Estimated by a model fitted to DFT

According to surrogate r²SCAN+rVV10, CuAu$_3$(100) (Pm$\bar{3}$m) on top of Ca$_2$SnO$_4$(010) (Pbam) (remark: this method failed a lab check: work of separation) has a work of separation per unit area of 1.53 J/m².
At the surrogate r²SCAN+rVV10 level, Ta$_2$AlC(0001) (P6$_3$/mmc) on top of As$_2$Te$_3$(100) (C2/m) (remark: this method failed a lab check: work of separation) shows a work of separation per unit area of 3.01 J/m².
At the surrogate r²SCAN+rVV10 level, W$_2$C(101) (Pbcn) on top of BeS(111)A (F$\bar{4}$3m) (remark: this method failed a lab check: work of separation) shows a work of separation per unit area of 2.39 J/m².
According to surrogate r²SCAN+rVV10, YbSi$_2$(11$\bar{2}$0) (P6/mmm) on top of PdCu$_3$(100) (Pm$\bar{3}$m) has a work of separation per unit area of 2.9 J/m².
According to surrogate r²SCAN+rVV10, P4/mbm Mo3B2(201) on P63/mmc Lu(0001) has a work of separation per unit area of 3.85 J/m².
According to surrogate r²SCAN+rVV10, Cs(100) (Im$\bar{3}$m) on top of SrNb$_4$O$_6$(001) (P4/mmm) has a work of separation per unit area of 0.68 J/m².
At the surrogate r²SCAN+rVV10 level, Ni$_3$Se$_2$(10$\bar{1}$1) (R32) on top of SrS(100) (Fm$\bar{3}$m) (remark: this method failed a lab check: work of separation) shows a work of separation per unit area of 0.97 J/m².
According to surrogate r²SCAN+rVV10, Zr(0001) (P6$_3$/mmc) on top of NdPt$_2$(100) (Fd$\bar{3}$m) has a work of separation per unit area of 3.9 J/m².
At the surrogate r²SCAN+rVV10 level, Pm-3m PaIr3(111) on I4/mcm CuAl2(110) shows a work of separation per unit area of 3.88 J/m².
According to surrogate r²SCAN+rVV10, K$_2$PtS$_2$(011) (Immm) on top of KF(100) (Fm$\bar{3}$m) has a work of separation per unit area of 0.27 J/m².
According to surrogate r²SCAN+rVV10, Pm-3m RbCaF3(100) on Cmce P(010) has a work of separation per unit area of 0.36 J/m².
At the surrogate r²SCAN+rVV10 level, PrMg(110) (Pm$\bar{3}$m) on top of LaAlO$_3$(11$\bar{2}$0) (R$\bar{3}$c) (remark: this method failed a lab check: work of separation) shows a work of separation per unit area of 2.04 J/m².
At the surrogate r²SCAN+rVV10 level, P63/mmc Nb2AlC(0001) on P-3m1 MgO2H2(0001) (remark: this method failed a lab check: work of separation) shows a work of separation per unit area of 0.85 J/m².
According to surrogate r²SCAN+rVV10, Ca(001)/Mg-terminated MgB$_2$(0001) (aluminium diboride structure) (remark: this method has passed no lab check, and failed one on pairs that react) has an interface separation energy of 1.24 J/m².
According to surrogate r²SCAN+rVV10, YB$_6$(111) (Pm$\bar{3}$m) on top of MgGeN$_2$(010) (Pna2$_1$) (remark: this method failed a lab check: work of separation) has a work of separation per unit area of 2.12 J/m².
At the surrogate r²SCAN+rVV10 level, V$_3$Sn(111) (Pm$\bar{3}$n) on top of V(111) (Im$\bar{3}$m) shows a work of separation per unit area of 5.64 J/m².
According to surrogate r²SCAN+rVV10, TaN(10$\bar{1}$1) (P$\bar{6}$m2) on top of Co$_2$FeAl(100) (Fm$\bar{3}$m) has a work of separation per unit area of 4.28 J/m².
At the surrogate r²SCAN+rVV10 level, Fe(110) (Im$\bar{3}$m) on top of TlCl(110) (Pm$\bar{3}$m) (remark: this method failed a lab check: work of separation) shows a work of separation per unit area of 1.08 J/m².
According to surrogate r²SCAN+rVV10, R-3m B6As(01-12) on R-3m AgScO2(0001) has a work of separation per unit area of 1.72 J/m².
According to surrogate r²SCAN+rVV10, V$_8$N(100) (P4$_2$/mnm) on top of LaCuOSe(100) (P4/nmm) (remark: this method failed a lab check: work of separation) has a work of separation per unit area of 2.47 J/m².
According to surrogate r²SCAN+rVV10, ScB$_{12}$(110) (Fm$\bar{3}$m) on top of ScAlO$_3$(001) (Pnma) (remark: this method failed a lab check: work of separation) has a work of separation per unit area of 3.06 J/m².
At the surrogate r²SCAN+rVV10 level, Fm-3m Pt(111) on Pnma ZrGe(110) shows a work of separation per unit area of 3.71 J/m².
According to surrogate r²SCAN+rVV10, TaN(100) (Fm$\bar{3}$m) on top of LaCu$_2$(10$\bar{1}$1) (P6/mmm) has a work of separation per unit area of 1.95 J/m².
At the surrogate r²SCAN+rVV10 level, Ca$_3$GeO(110) (Imma) on top of Ca$_3$SiO(110) (Pnma) shows a work of separation per unit area of 2.2 J/m².
At the surrogate r²SCAN+rVV10 level, Ag(111) (Fm$\bar{3}$m) on top of Rb$_2$HgO$_2$(001) (I4/mmm) (remark: this method failed a lab check: work of separation) shows a work of separation per unit area of 0.33 J/m².
At the surrogate r²SCAN+rVV10 level, Pm-3m HoRh(100) on C2/m In2Ge2O7(010) (remark: this method failed a lab check: work of separation) shows a work of separation per unit area of 3.41 J/m².
At the surrogate r²SCAN+rVV10 level, Ag(100) (Fm$\bar{3}$m) on top of ZrC(100) (Fm$\bar{3}$m) shows a work of separation per unit area of 1.68 J/m².
According to surrogate r²SCAN+rVV10, PtCoO$_2$(0001) (R$\bar{3}$m) on top of CoCr$_2$O$_4$(111) (Fd$\bar{3}$m) (remark: this method failed a lab check: work of separation) has a work of separation per unit area of 2.28 J/m².
According to surrogate r²SCAN+rVV10, FeCo(110) (Pm$\bar{3}$m) on top of Ag(100) (Fm$\bar{3}$m) has a work of separation per unit area of 2.85 J/m².
According to surrogate r²SCAN+rVV10, TiB$_2$(10$\bar{1}$1) (P6/mmm) on top of NbPd$_3$(112) (I4/mmm) has a work of separation per unit area of 3.63 J/m².
At the surrogate r²SCAN+rVV10 level, Pm-3m TbZn(100) on I4/mcm Mo5Si3(110) shows a work of separation per unit area of 3.52 J/m².
At the surrogate r²SCAN+rVV10 level, Fm-3m Fe3Al(100) on Pm-3m NiAl(110) shows a work of separation per unit area of 3.43 J/m².